At the ML-HSE06 level, Ba2Sm2Rh3O11 (P3m1, trigonal) (remark: 4f levels left out) shows an estimated band gap of 0.11 eV.
According to ML-r2SCAN, MoRhSi(001) (Pnma, orthorhombic) has a surface energy of 2.63 J/m².
At the ML model of a dielectric-dependent hybrid + SOC level, the KTaO3–SrxPb1−xZrO3 (x = 0.5) heterointerface, coherently strained to (001)-oriented Ba0.5Pb0.5Hf0.25Sn0.75O3 (remark: this method failed a lab check) shows a hole barrier from the first layer into the second of -0.75 eV.
According to ML-r2SCAN, PtCu2Sn8(310) (C2/m, monoclinic) has a surface energy of 0.52 J/m².
According to ML-r2SCAN, U7Pa7Ti7SiTc2 (P6/mmm, hexagonal) has a shear modulus of 64 GPa.
At the ML-r2SCAN level, La5Th3Si6 (R3, rhombohedral) shows a formation energy of -0.70 eV per atom.
According to ML-r2SCAN+rVV10 with HSE06 band edges, rhombohedral Ag3AsSe3 (11-20) with a trigonal MgBr2 (0001) overlayer has a valence offset (film less substrate) of -3.19 eV.
At the ML-r2SCAN level, Pd6SnAg (Cmmm, orthorhombic) shows a bulk modulus of 163 GPa.
According to ML-r2SCAN+rVV10, AgRhSe2 (P63/mmc, hexagonal) (remark: without LO-TO splitting) has a highest zone-center phonon of 289 cm⁻¹.
At the ML-r2SCAN+rVV10 with HSE06 band edges level, a fcc Pt (110)/trigonal BaSb2O6 (10-11) Schottky contact (remark: this method failed a lab check) shows an electron barrier of 1.56 eV.
According to ML-r2SCAN, EuNpO4 (R-3m, rhombohedral) has a formation energy of -3.43 eV per atom.
According to ML-r2SCAN, La3Sn7 on InAlAs2(110) has an interface energy of 0.07 J/m².